Within ML-r²SCAN, the YGe3Pt2(001) surface [#6] is found to have an E_ads(S) from r2SCAN of -1.47 eV. Within ML-r²SCAN, amorphous SiO2/HfO2 with an oxide layer of 50% Dy and 50% Ta (remark: a learned potential made the glass; this method failed a lab check; the HfO2 is largely crystalline) is found to have a ΔVt of -0.175 V.